Surrogate-model predictions (not calculations)

ML-r2SCAN+rVV10 gives tetragonal CdY14HfON15 in P4/mmm, no. 123 a bulk modulus of 176 GPa.
ML-r2SCAN meta-GGA predicts that monoclinic U2Co3Si5 in Cm, no. 8 has a formation energy of -0.54 eV/atom.
ML-r2SCAN+rVV10 predicts that amorphous Al33Fe31In28Ca8 oxynitride with 29% N (remark: a learned potential made the glass) has a density of 4.86 g/cm³.
ML-r2SCAN with HSE06 band edges predicts that antisite carbon on the tin sublattice (CSn) in hexagonal BaSnC3O9 in P-6c2, no. 188 (at the chemical potential limit most favorable to the defect) (remark: further charges may be stable) has a formation energy with Fermi level in mid gap of 2.23 eV.